Rough figures, taken from calculations and perturbed at random

| Compound | Space group | Case | Theory | Remark | E(-3/-5) − E_VBM [eV] |
|---|---|---|---|---|---|
| polar orthorhombic HfO2 | Pca21 | complex of a V_Hf vacancy and a H_i interstitial | approximate HSE06 | v_Hf–H_i(-5) may not be converged | 5.07 |